Machine-learning estimates, not calculations

Calculations on Ca substituting for Ga beside C in place of one N atom in α-GaN with ML-estimated HSE06 yield a binding energy associated with C_N(-1) + Ca_Ga(-1) → C_N–Ca_Ga(-2) of -1.16 eV. With ML-predicted HSE06, we obtain for Se on S's site next to interstitial Cr in 2H-MoS2 [P63/mmc] a pair binding energy for a Fermi level at mid-gap of -0.03 eV.